Surrogate-model predictions for possibly hypothetical materials (not first-principles results).

According to ML-r2SCAN, tetragonal vanadium aluminum germanide (VAlGe$_{2}$) (P4$_{2}$/mnm) has a modulus of rigidity of 62 GPa.

According to ML-r2SCAN, cubic Hg$_{4}$OS$_{3}$ (P$\bar{4}$3m) has a formation energy per atom of -0.22 eV atom⁻¹.

According to ML-r2SCAN+rVV10, amorphous Si36Ge29W27Zr8 oxide (remark: a learned potential made the glass) has a mass density ρ$_{m}$ of 3.85 g cm⁻³.

According to ML-HSE06, Mn3CrCuO8 (C2/m) has a predicted band gap of 1.59 eV.

According to ML-r2SCAN, Zr6FeAl2 on AlGaN2(10-10) has a specific interfacial energy of 0.00 J/m2.

At the ML-r2SCAN level, the (11$\bar{2}$0) face of hexagonal MnBi (manganese bismuthide) (P6$_{3}$/mmc) shows a WF of 4.27 eV.

According to ML-r2SCAN, LaInSnGe (Pmmm) has a modulus of rigidity of 31.3 GPa.

At the ML-r2SCAN level, orthorhombic lanthanum tantalum niobium nitride (LaTa$_{2}$NbN$_{6}$) (P2$_{1}$2$_{1}$2$_{1}$) shows a valence-band hole effective mass of 1.65 m0.

According to ML-r2SCAN with HSE06 band edges, NiSb on ZnO(0001) (remark: this method failed a lab check) has an electron Schottky barrier of -0.33 eV.

According to ML-r2SCAN, the (010) surface of RbHfF5 (Immm) has a γ$_{surf}$ of 0.23 J/m2.

At the ML-r2SCAN with HSE06 band edges level, a barium substitutional on strontium (Ba$_{\mathrm{Sr}}$) in rhombohedral strontium lead sulfide (Sr$_{3}$PbS$_{4}$) (R$\bar{3}$m) (growth conditions giving the lowest defect formation energy) (remark: further charges may be stable) shows a defect formation energy E^f for a mid-gap Fermi level of 0.26 eV.

At the ML-r2SCAN+rVV10 level, AuCu3-type TmIn$_{3}$(110)/rhombohedral Ba$_{2}$BiSbO$_{6}$(11$\bar{2}$0) (remark: this method failed a lab check) shows a work of separation W$_{sep}$ of 2.07 J/m2.

At the ML-r2SCAN level, a-Mo-B-Ti (40 at.% B and 9 at.% Ti, balance Mo) (remark: a learned potential made the glass) shows a formation energy per atom of -0.17 eV atom⁻¹.

According to ML-r2SCAN, CuIn2Si2N5 (Pm) has a bulk modulus K of 175 GPa.

At the ML-HSE06 + SOC level, the Al$_{0.375}$Ga$_{0.625}$As$_{0.6875}$Sb$_{0.3125}$–Si$_{1-x}$Sn$_{x}$ (x = 0.125) heterointerface (substrate: Ge(110)) (remark: this method failed a lab check) shows an E$_{c}$(second layer) - E$_{c}$(first layer) of -0.47 eV.

At the ML-r2SCAN level, a neutral nitrogen vacancy (V$_{\mathrm{N}}$) in monoclinic strontium silver nitride (Sr$_{8}$Ag$_{2}$N) (C2/m) (at the N-rich extreme) shows an E$_{form}$ of 2.13 eV.

According to ML-r2SCAN, Hf4VCrSi5 (P-43m) has a bulk modulus K of 147 GPa.

At the ML-RPBE level, the (02-21) surface of CaHf3C2N2 (R-3m) shows a ΔE_CO* (RPBE) of -1.42 eV.

At the ML-r2SCAN+rVV10 level, a-Si-Te-Sn-O (cation ratio Si:Te:Sn = 42:41:17) (remark: a learned potential made the glass) shows an elastic modulus of 58 GPa.

According to ML-r2SCAN+rVV10, monoclinic HfZrO$_{4}$(001) [ferroelectric hafnia (100)]/cubic AlSb(110) (remark: this method failed a lab check) has a work of separation W$_{sep}$ of 1.02 J/m2.

According to ML-r2SCAN+rVV10, a neutral thallium vacancy (V$_{\mathrm{Tl}}$) in tetragonal thallium scandium antimonide (Tl$_{3}$ScSb$_{4}$) (I$\bar{4}$2m) (at the Tl-rich extreme) has an E$_{form}$ of 1.08 eV.

At the ML-r2SCAN+U+rVV10 level, the (100) surface of NiMoTeO6 (P21212) shows an ionisation energy of 7.51 eV.

At the ML-HSE06 level, a nitrogen substitutional on sulfur (N$_{\mathrm{S}}$) in cubic CaS (calcium sulphide) (Fm$\bar{3}$m) (remark: further charges may be stable) shows a (0/−1) charge transition level above the VBM of 1.40 eV.

At the ML-DD-RSH-CAM level, La on Ba's site in Ba5Ta4O15 (P-3m1) (remark: further charges may be stable) shows a (+1/0) charge transition level above the VBM of 5.30 eV.

According to ML-r2SCAN, the Ir_Se–Se_Ir double antisite in orthorhombic Se$_{3}$IrC$_{4}$ (Immm) (charge: 0) has an antisite pair formation energy (nearby sites) of 3.20 eV.

According to ML-r2SCAN+rVV10, amorphous silicon zinc oxide (Si$_{0.88}$Zn$_{0.12}$O$_{1.88}$) (remark: a learned potential made the glass) has an elastic modulus of 63 GPa.

At the ML-r2SCAN+rVV10 level, fluorite-type DyH$_{2}$(111)/orthorhombic KO(111) (remark: this method failed a lab check) shows a work of separation W$_{sep}$ of 0.30 J/m2.

According to ML-r2SCAN, orthorhombic strontium molybdenum nitride (Sr$_{3}$Mo$_{2}$N$_{6}$) (Imm2) has a bulk modulus K of 88 GPa.

According to ML-r2SCAN, quasi-harmonic to first order, VWAlGe (F-43m) has a mean linear thermal expansion coefficient at 300 K from r2SCAN of 9.7 10⁻⁶/K.

At the ML-RPBE level, the (112) face of tetragonal Zr-Mo-W compound ZrMoW (I4mm) shows a RPBE ΔE$_{ads}$(*H) of -0.90 eV.

At the ML-r2SCAN level, trigonal La$_{3}$ZnCrNi$_{3}$Rh$_{3}$ (P31m) shows a modulus of rigidity of 28.3 GPa.

At the ML-r2SCAN level, orthorhombic Mg$_{14}$B$_{4}$Mo (Cmc2$_{1}$) shows an electrical resistivity at 300 K of 25.0 μΩ cm.